Surrogate-model predictions

orthorhombic Cu$_3$AsS$_4$(110) grown on spinel ZnCr$_2$O$_4$(111) was studied in ML-r2SCAN+rVV10, where its work of separation (WoS) equals 0.9 J m⁻². hexagonal Pt$_2$B(10$\bar{1}$0) grown on hexagonal WN(0001) was studied in ML-r2SCAN+rVV10, where its work of separation (WoS) equals 5.39 J m⁻².